Surrogate-model predictions

estimated r2SCAN+rVV10 run on Pnma CaSnO3(100) on F-43m GaN(110) finished: interfacial work of separation = 1.96 J/m^2
estimated r2SCAN+rVV10 run on hexagonal scandium diboride (0001)/tetragonal NbPd3(112) finished: interfacial work of separation = 4.84 J/m^2
estimated r2SCAN+rVV10 run on cubic indium phosphide (110)/cubic Ca3SnO(110) finished: interfacial work of separation = 1.02 J/m^2
estimated r2SCAN+rVV10 run on orthorhombic niobium monoboride (010)/cubic iridium(110) finished: interfacial work of separation = 5.72 J/m^2
estimated r2SCAN+rVV10 run on AlB2-type ThNi2(10-10)/hexagonal tungsten carbide (10-10) finished: interfacial work of separation = 4.52 J/m^2
estimated r2SCAN+rVV10 run on interface between magnesium(0001) and TaN-ended tantalum nitride (0001) (ε-TaN type) (remark: this method has passed no lab check, and failed one on pairs that react) finished: interfacial work of separation = 2.8 J/m^2
estimated r2SCAN+rVV10 run on orthorhombic nickel monosilicide (011)/α-CaF2(111) (remark: this method failed a lab check: work of separation) finished: interfacial work of separation = 0.58 J/m^2
estimated r2SCAN+rVV10 run on ReO3-type scandium fluoride (110)/cubic rubidium manganese fluoride (100) finished: interfacial work of separation = 0.88 J/m^2